- monoclinic C₆H₉BrINO in P2₁/c, no. 14: ML-r2SCAN+rVV10 formation enthalpy with spin-orbit coupling -0.2 eV atom⁻¹